Calculated results with some random noise added

1. 4H-SiC, Be substituting for Si and an interstitial O atom on neighbouring sites: approximate HSE06 (remark: Be_Si–O_i can rearrange into a lower defect) binding energy (positive if they attract) (Be_Si(-1) + O_i(+1) → Be_Si–O_i(0)) 2.53 eV
2. monoclinic HfO2 (P21/c), Mg on Hf's site next to Y on Hf's site: approximate HSE06 (remark: the host may rearrange around Mg_Hf–Y_Hf(+2); the host may rearrange around Mg_Hf(+1); the host may rearrange around Y_Hf(+1)) reaction energy gain for Mg_Hf(+1) + Y_Hf(+1) → Mg_Hf–Y_Hf(+2) 0.63 eV